To the reader: each result here is what a machine-learned model estimates the named functional would give, not a calculation or measurement. Some random noise has been added.

With the estimated HSE06 functional, the pair dissociation energy (energy needed to split the neutral pair into isolated neutral defects) for the nearest-neighbour configuration of the C interstitial and Ca occupying one La site in hexagonal La2O3 works out to 1.5 eV.
Estimated dopant segregation energy (positive if the dopant prefers the semiconductor interior to every interface site) for an extra B atom between lattice sites at the VGe2/Si(111) interface (remark: an idealized interface) (estimated r2SCAN): -3.3 eV.
As for Co at an interstitial site at the plane of contact between TiPt8 and Si(110) (remark: an idealized interface), the solute segregation energy (energy with the dopant at its preferred interface site less that with it in the semiconductor) with estimated r2SCAN comes out at -2.11 eV.
The separation energy per unit area (after relaxation, impurity kept on the side that minimizes the energy) obtained with estimated r2SCAN for an interface holding 9.0 atoms of O per square nanometre between Cu(111) and monoclinic tungsten trioxide-type WO3(010) (remark: not checked against measurements) is 0.1 J/m².
Within the estimated r2SCAN+rVV10 approximation, the relaxed work of separation (cost per unit area of detaching the film, with the impurity on the more favourable face) for the Fe(110)-on-Pt-ended PtCoO2(0001) (delafossite structure) interface carrying B at 8.8 atoms per nm² (remark: this method has passed no lab check, and failed one on pairs that react) takes the value 5.4 J/m2.
For the association energy (energy released on pairing, with all species neutral) of Al occupying one Ge site paired with Cr occupying one Ge site at nearest-neighbour distance in Ge, estimated HSE06 yields 0.06 eV.
Modelling interstitial Li at the La5Si3 (relaxed from COD 1531377)/Ge(001) interface (remark: an idealized interface) with estimated r2SCAN, one finds that the segregation energy (final minus initial energy as the dopant leaves the semiconductor interior for the best interface site) is -1.1 eV.
The estimated r2SCAN+rVV10 data give the work of separation (relaxed, with the impurity staying on whichever surface gives the lower energy) for N-ended TaN(11-21) (ε-TaN structure) coated with W(110), with 5.7 N atoms per square nanometre at the boundary (remark: this method has passed no lab check, and failed one on pairs that react) as 2.8 J/m².
The binding energy for the nearest-neighbour pair of the Bi_O substitutional defect and an interstitial Ag atom in wurtzite BeO (remark: all defects neutral), according to estimated HSE06, is 4.5 eV.
Estimated r2SCAN dopant segregation energy for one Zn atom in place of a host Si atom located at the Si(111)/HfIr3 boundary (remark: an idealized interface): -2.10 eV.
